Approximate values: calculated results with some random noise added.

What does approximate r2SCAN+rVV10 with HSE06 band edges give for the Ev(InSb) - Ev(BAs) of the InSb (110)/BAs (110) heterojunction? 0.1 eV.
In the approximate r²SCAN description of Al-vacancy-assisted migration of Al-site vanadium in fcc Al, the formation energy ΔEf per vacancy is about 0.43 eV.
In the approximate r2SCAN (VASP, relaxed) description of P substituting for Si in plane 5 (site 1, 4 Si neighbors) at the a-Ti₀.₅₀Si₀.₅₀/Si interface, sample 10, the segregation energy E_seg from the bulk is about -0.36 eV.
Here the Ec(SnS₂) - Ec(BiOI) for a bilayer with SnS₂ on top of BiOI is given by approximate r2SCAN+rVV10 with HSE06 band edges as -0.38 eV.
At the approximate HSE06 level, the (0/-) defect level below the bottom of the conduction band for Ga on Si's site next to S on O's site in alpha-quartz SiO2 (P3221) is 5.4 eV.
Estimated migration barrier for 3D diffusion for diffusion of interstitial Ge in bixbyite Sc₂O₃ (q=+4) (approximate r²SCAN): 1.85 eV.
Entry for the Zn-on-Ga or Zn-on-In substitutional defect at the interface of In₀.₅Ga₀.₅As on (001) InP (sheet concentration of 1.43×10¹⁴ atoms/cm²): approximate r²SCAN energy change on moving the impurity from the main interface site to the Ga site in the bulk of In₀.₅Ga₀.₅As = about -0.09 eV.
The approximate r2SCAN (VASP, relaxed) value of the segregation energy E_seg from the bulk for As for Ge in plane 4 (site 1, with 4 Ge as neighbours) at a contact of amorphous Ti0.50Ge0.50 on Ge, sample 2 is -0.5 eV.
Next is the interface of AlN on GaN(0001), where approximate r²SCAN puts the Ec(AlN) - Ec(GaN) at about 1.6 eV.
The approximate r2SCAN+rVV10 with HSE06 band edges result for the Ec(MoTe₂) - Ec(MgPSe₃) of MoTe2 on MgPSe3 is 0.11 eV.
The entry for V_{O}-N_{O} in InGaZnO₄ (P2/m, ordered alloy) (remark: N_O–v_O(+6) may not be converged) records the approximate HSE06 metastable (6+/5+) defect level below the bottom of the conduction band as about 1.9 eV.
